Surrogate-model predictions

Task: estimate the ML-estimated r2SCAN+rVV10 result for Fd-3m YRh2(110) on Im-3m Cs(110).
Answer: interfacial work of separation 1.03 J m⁻²

Q: What does ML-estimated r2SCAN+rVV10 give for Pm-3m LaSn3(110) on Pnma SrIn2O4(001) (remark: this method failed a lab check: work of separation)?
A: The interfacial work of separation is 1.41 J m⁻².